# Approximate values from a learned model for known or invented materials (not calculations)

NaLaTi$_2$O$_6$ (Pmn2$_1$), V$_\text{O}^{×}$ by ML-r2SCAN => change of the net moment by a vacancy 0.013 μB
Cu2CdSnSeS3 (Cm), at 300 K by ML-r2SCAN => median free path (heat carriers) 172 nm
V$_8$Th$_3$N$_2$ (C2/m), v$_\text{N}^{×}$ by ML-r2SCAN => change of the net moment by a vacancy 0.007 μB
Zr$_4$GaCo$_2$Sb (R$\bar{3}$m) by ML-r2SCAN => permittivity at 633 nm (ε1) 9.1